Crystal, Symmetry, Functional, Shear modulus [GPa]
Tl₂CuVSe₄, C222₁, ML-r2SCAN+rVV10, 10.5